compound; space group; case; theory; remark; result
NbRh3Al2; P4/mmm; -; ML-r2SCAN meta-GGA; -; interband part of Im ε(ω) at a photon energy of 3 eV 14
rhombohedral Gd6WO12; R-3, No. 148; -; ML-r2SCAN shifted to the HSE06 gap; -; ideal solar conversion efficiency of a 0.5 micron thick PV cell without phonon-assisted absorption 0 %
AlF3 (01−12) covered by W (110); -; -; ML-r2SCAN+rVV10; this method failed a lab check; contact angle 145 degrees
trigonal K2MgFeH6; P-3m1, No. 164; -; ML-r2SCAN meta-GGA; -; r2SCAN-calculated gap in the absence of spin-orbit effects 2.0 eV
monoclinic Y2Ti4O11; C2/c, No. 15; at a temperature of 300 K; ML-r2SCAN meta-GGA; -; phonon frequency below which 50% of the heat is carried 63 cm-1
tetragonal Mg2RhPt4Ge3; P-4m2, No. 115; -; ML-r2SCAN meta-GGA; -; E_coh (SOC) 4.6 eV per atom
Mg14SbGa; P4/mmm; -; ML-r2SCAN meta-GGA; -; rms band velocity at the Fermi level 9 ×10⁵ m/s
hexagonal PrCrInSnRh3; P-62m, No. 189; -; ML-r2SCAN meta-GGA; 4f moments left out; magnetization M 0.00 μB per atom
rhombohedral Mn12Zn2Fe5Pd5; R3, No. 146; -; ML-r2SCAN meta-GGA; -; total solar absorptance of an opaque surface 41 %
MoSbOF9; P21/c; -; ML-r2SCAN+rVV10 shifted to the HSE06 gap; -; direct absorption edge (α = 1 μm⁻¹) 5.7 eV
monoclinic HfAs2O7; C2/c, No. 15; -; ML-r2SCAN meta-GGA; -; magnetization M 0.00 μB per atom
cubic CdCu3Co4O12; Im-3, No. 204; -; ML-r2SCAN+U; -; Debye temperature ΘD based on the mean phonon frequency ⟨ω⟩ 784 K